Machine-learning estimates, not calculations

film of MgAl₂C₂(0001) [P3̄m1] on La₄Ti₃O₁₂(0001) [R3̄]
functional: surrogate r²SCAN+rVV10
work of separation per unit area: 1.68 J/m²

film of In(110) [I4/mmm] on Mg₂PN₃(100) [Cmc2₁]
functional: surrogate r²SCAN+rVV10
remark: this method failed a lab check: work of separation
work of separation per unit area: 0.72 J/m²

Nb(110) bonded to B-terminated aluminium diboride-type MgB₂(0001)
functional: surrogate r²SCAN+rVV10
remark: this method has passed no lab check, and failed one on pairs that react
interface separation energy: 7.09 J/m²

film of LaCu₂(0001) [P6/mmm] on Rb₂HgO₂(101) [I4/mmm]
functional: surrogate r²SCAN+rVV10
remark: this method failed a lab check: work of separation
work of separation per unit area: 2.07 J/m²

film of Fe(110) [Im3̄m] on K₃OI(100) [Pm3̄m]
functional: surrogate r²SCAN+rVV10
remark: this method failed a lab check: work of separation
work of separation per unit area: 1.46 J/m²

film of Ta₂B(001) [I4/mcm] on AlInP₂(001) [P4̄m2] [zincblende (100)]
functional: surrogate r²SCAN+rVV10
remark: this method failed a lab check: work of separation
work of separation per unit area: 2.83 J/m²

film of GaP(111)A [F4̄3m] on BeTe(111)B [F4̄3m]
functional: surrogate r²SCAN+rVV10
work of separation per unit area: 2.15 J/m²

P-6m2 ZrTe(10-10) on Pbam Ru5Si3(110)
functional: surrogate r²SCAN+rVV10
work of separation per unit area: 1.96 J/m²

film of Ti₃AlN(110) [Pm3̄m] on HfGe₂(010) [Cmcm]
functional: surrogate r²SCAN+rVV10
work of separation per unit area: 3.81 J/m²

film of TbHg(110) [Pm3̄m] on Co₂Si(100) [Pnma]
functional: surrogate r²SCAN+rVV10
work of separation per unit area: 3.51 J/m²

CuAu(101) bonded to V-terminated aluminium diboride-type VB₂(0001)
functional: surrogate r²SCAN+rVV10
remark: this method has passed no lab check, and failed one on pairs that react
interface separation energy: 4.05 J/m²

film of KAlF₄(001) [P4/mbm] on BiVO₄(010) [C2/c]
functional: surrogate r²SCAN+rVV10
work of separation per unit area: 0.27 J/m²

film of CaMoO₄(001) [I4₁/a] on NaHF₂(011̄2) [R3̄m]
functional: surrogate r²SCAN+rVV10
work of separation per unit area: 0.47 J/m²

I41/amd LuVO4(100) on P21/m V2O5(001)
functional: surrogate r²SCAN+rVV10
work of separation per unit area: 0.64 J/m²

film of LaPd₃(111) [Pm3̄m] on Ba₂HfS₄(001) [I4/mmm]
functional: surrogate r²SCAN+rVV10
remark: this method failed a lab check: work of separation
work of separation per unit area: 1.1 J/m²

Na(110) bonded to C(0001) (graphite type)
functional: surrogate r²SCAN+rVV10
remark: this method failed its lab check
interface separation energy: 0.42 J/m²

film of IrGe(011) [Pnma] on Ti₂O(011̄1) [P3̄m1]
functional: surrogate r²SCAN+rVV10
work of separation per unit area: 3.29 J/m²

film of Ni₃S₂(101̄1) [R32] on Cu₃NbSe₄(100) [P4̄3m]
functional: surrogate r²SCAN+rVV10
remark: this method failed a lab check: work of separation
work of separation per unit area: 1.15 J/m²

film of Mo₅Ge₃(110) [I4/mcm] on W(110) [Pm3̄n]
functional: surrogate r²SCAN+rVV10
work of separation per unit area: 5.27 J/m²

Ti(0001) on KCl(001) (rock salt structure)
functional: surrogate r²SCAN+rVV10
remark: this method failed a lab check: a work of adhesion's change between two substrates
interface separation energy: 0.53 J/m²

film of AgGaTe₂(110) [I4̄2d] on ScNiBi(110) [F4̄3m]
functional: surrogate r²SCAN+rVV10
work of separation per unit area: 1.65 J/m²

film of TaS₂(0001) [P6₃/mmc] on HfB₂(101̄1) [P6/mmm]
functional: surrogate r²SCAN+rVV10
work of separation per unit area: 1.73 J/m²

film of MgI₂(0001) [P3̄m1] on LiCl(100) [Fm3̄m]
functional: surrogate r²SCAN+rVV10
work of separation per unit area: 0.21 J/m²

Pm-3m TmIn3(111) on I4/mmm Sr2ZnN2(110)
functional: surrogate r²SCAN+rVV10
remark: this method failed a lab check: work of separation
work of separation per unit area: 1.16 J/m²